Estimates for ideal, clean interfaces

Co2FeAl(110)/Ag(100) interface by estimated r2SCAN+rVV10 -> work of separation per unit area 2.79 J/m2
FeB(001)/Ti(10-10) interface by estimated r2SCAN+rVV10 -> work of separation per unit area 4.5 J/m2